ML-r2SCAN with HSE06 band edges predicts that Mg on the Sm site in rhombohedral SmOF (in the growth that favours it most) (remark: further charges may be stable) has a formation energy with Fermi level in mid gap of 0.80 eV. ML-r2SCAN+rVV10 predicts that amorphous SiO2-Al2O3-ZrO2 (molar ratio 69:19:11.9) (remark: a learned potential made the glass) has a formation energy of -3.07 eV/atom. ML-r2SCAN+rVV10 gives neutral V_S in monoclinic Ga2InS3 [#12] (sulfur-rich environment) a formation energy of 2.54 eV. ML-DFT-r2SCAN gives a Ti3Ir/Ge(111) stack an interface energy of 0.08 J/m². ML-HSE06 + spin-orbit coupling gives ZnO/In0.3125Al0.6875N on GaN(10−10) (remark: this method failed a lab check) a hole barrier from the first layer into the second of 0.13 eV. ML-DFT-r2SCAN predicts that cubic Mo3Ge [#223] has a resistivity at 300 K of 14.9 μΩ cm. ML-DFT-r2SCAN gives trigonal In2Pt2Te5 [#164] a shear modulus of 15.0 GPa. ML-r2SCAN+U+rVV10 predicts that a (001)-oriented surface of monoclinic Fe10O11 [#5] has an ionization potential of 4.62 eV. ML-r2SCAN with hybrid band edges predicts that the amorphous PYO4/GaSb interface (remark: a learned potential made the glass; this method failed a lab check) has an electron barrier of 3.44 eV. ML-HSE06 + spin-orbit coupling predicts that the junction between In0.25Al0.375Ga0.375As and GaAs, pseudomorphic on Ge(110) (remark: this method failed a lab check) has an electron barrier from the first layer into the second of -0.14 eV. ML-DFT-r2SCAN predicts that a (105)-oriented surface of tetragonal Sc6PtLa [#123] has a work function of 3.31 eV. ML-r2SCAN+rVV10 predicts that triclinic WIrAs4C6O6F26 [#1] has a shear modulus of 6.6 GPa. ML-r2SCAN and r2SCAN+rVV10 gives hexagonal GeSiBr [#194] an electronic permittivity of 7.77. ML-DFT-HSE06 gives Se on Sb's site in RuSb2 [Pnnm] (remark: further charges may be stable) a transition level above valence band (+1/0) of 0.49 eV. ML-DFT-r2SCAN gives amorphous Zr85Hf15 (remark: a learned potential made the glass) a density of 7.54 g/cm³. ML-DFT-HSE06 gives a (20-1)-oriented surface of monoclinic BiNaSeS [#12] (from the bulk band edges) an ionization potential of 4.99 eV. ML-r2SCAN+rVV10 gives amorphous Se22S78 (remark: a learned potential made the glass) a Young's modulus of 10.6 GPa. ML-DFT-r2SCAN gives Ga3W on amorphous HfO2 with 7 O/nm² between them (remark: a learned potential made the glass; this method failed a lab check) an effective work function of 4.32 eV. ML-DFT-r2SCAN predicts that monoclinic Sn3Fe3Sb2As2 [#15] has a bulk modulus of 72 GPa. ML-DFT-r2SCAN predicts that KBaSrTa3O10 [P4/mmm] has a formation energy of -3.21 eV per atom. ML-DFT-HSE06 gives CaYV2N8 [Cmmm] a predicted band gap of 0.00 eV. ML-DFT-r2SCAN gives a (100)-oriented surface of cubic GaIrTi6 [#200] a work function of 3.74 eV. ML-r2SCAN+rVV10 with HSE06 band edges predicts that the SrGa2Te4(010)/Sb2Te3(0001) heterojunction has a valence offset (film less substrate) of 0.26 eV. ML-r2SCAN+rVV10 with HSE06 band edges gives Fm-3m Ag(110) on I41/a AgTcO4(001) (remark: this method failed a lab check) an electron barrier of 0.23 eV. ML-DFT-r2SCAN gives amorphous SiO2/HfO2 with an oxide layer of 75% Gd and 25% Y (remark: a learned potential made the glass; this method failed a lab check; the HfO2 is largely crystalline) a threshold shift of -0.439 V. ML-r2SCAN+rVV10 with HSE06 band edges predicts that R-3m Sr2NBr(10-14) on F-43m ScNiSb(110) has a valence offset (film less substrate) of -1.77 eV. ML-DFT-r2SCAN gives a (102)-oriented surface of tetragonal Sn5Cu4Mn [#123] a work function of 4.31 eV. ML-r2SCAN+rVV10 with HSE06 band edges predicts that matlockite-structured BiOCl(001) with an Au(111) overlayer has an electron barrier of 0.37 eV. ML-r2SCAN+rVV10 predicts that TiN(100) deposited on Ti2AlN(0001), lattice match 2 (remark: this method failed a lab check) has a work of separation of 3.12 J/m². ML-DFT-r2SCAN gives a dilute Pd impurity in hexagonal Cu [#194] a heat of solution from its element of -0.35 eV. ML-DFT-r2SCAN predicts that Ni6InSb [Pmm2] has a formation energy of -0.08 eV per atom. ML-DFT-r2SCAN gives ZrTi4Si2 [Pnnm] (remark: without LO-TO splitting) a highest zone-center phonon frequency of 398 cm⁻¹.